All results below come from a machine-learned surrogate that estimates what the named method would give; none is a calculation or measurement. Some random noise has been added.

The surrogate r2SCAN data give the segregation energy per atom (most stable interface position minus a position inside the semiconductor) for Be substituting for Ge at the buried interface of RhSi (FeSi type)-covered Ge(001) (remark: an idealized interface) as -1.1 eV.
Q: What is the surrogate HSE06 cumulative binding energy for a cluster of one S and one Be substituted next to a vacancy in silicon (remark: all defects neutral)? A: 4.6 eV.
As for interstitial Cl at the junction of NbO (relaxed from COD 1010410) and Ge(111) (remark: an idealized interface), the segregation energy (negative when the best interface site is more stable than a site inside the semiconductor) with surrogate r2SCAN comes out at -3.86 eV.
In the case of Sb at a site normally held by O paired with interstitial Ni at nearest-neighbour distance in bixbyite Y2O3 (remark: all defects neutral), the defect-pair binding energy from surrogate HSE06 is 4.0 eV.
Next is YB2 on Si(111) with one Ta atom in an interstitial position at the interface (remark: an idealized interface), where surrogate r2SCAN puts the minimum segregation energy (interface minus semiconductor interior, at the most favourable site) at about -1.3 eV.
The surrogate HSE06 number for the binding energy (separated minus paired, all defects neutral) of an interstitial W atom directly beside As on the S sublattice in bulk 2H-MoS2 is 1.7 eV.
Question: For a substitutional In atom at an interface site in the Pd2Ge/Si(111) stack (remark: an idealized interface), what is the solute segregation energy (energy with the dopant at its preferred interface site less that with it in the semiconductor) in surrogate r2SCAN? Answer: -1.27 eV.
Checked the surrogate r2SCAN impurity-modified work of separation for Ag(001) deposited over 0.82 ML of B on fluorite-type CaF2(111) (remark: not checked against measurements) and got 0.34 J/m².
Entry for a single Zn atom replacing Ge at the interface of Ge(111) with an overlayer of NiSi (remark: an idealized interface): surrogate r2SCAN best-site segregation energy = about -0.7 eV.
Result for a film of La(111) on rock salt-type TiN(001) with B at a coverage of 2/3 ML at the interface (remark: not checked against measurements), surrogate r2SCAN level, relaxed interfacial work of separation: 1.49 J/m2.
